Estimates, from a fitted model

# ML-estimated highest phonon frequency [cm^-1]; ML-estimated volume per atom V₀ [Å³]; ML-estimated polycrystalline bulk modulus [GPa]
K2CdGeI2Cl6 is 338, 31.5, 14
PbS2 is 471, 23.6, 56
LiHoSe2 is 242, 23.1, 44
Ca3MoO6 is 782, 12.91, 120
RbTiAsSb is 348, 30.6, 28
K4Na18Co5Te12Se4 is 252, 30.3, 22
BrNO is 1548, 21.5, 9
Rb2PdSi2 is 661, 30.8, 25
AgGeSeN is 867, 19.75, 53
InFeP2 is 390, 18.71, 80
In0.1Ga0.9As is 270, 23.1, 72
NiPO3 is 1112, 10.91, 90
CdIr(RhO3)2 is 665, 11.23, 200
Ba2HoNbO6 is 800, 14.98, 150
Rb6Eu3GaP5 is 276, 33.0, 24
KSb(SiO3)3 is 1124, 13.82, 77
Cs2MoF6 is 599, 19.77, 19
Bi2FeS4 is 324, 23.1, 40
Cu0.08Ag0.92I is 144, 33.0, 25
Ca6Tb3Al7O21 is 806, 12.33, 130
Dy3SiPb is 279, 26.0, 71
ErIO4 is 776, 14.33, 80
In8Bi4PIrS22 is 443, 23.3, 38
LiReS4 is 502, 20.3, 27
NaCdCO3F is 1529, 12.77, 66
Mn0.75Co0.25Se is 243, 23.2, 47
YSb(PSe3)2 is 480, 26.3, 29
PdMnO2 is 646, 11.77, 150
RbZnN2 is 1221, 19.03, 37
Zr2Y2O7 is 781, 13.08, 170
VSn3O5F is 797, 15.79, 38
Rb3Se5As3C is 752, 30.5, 13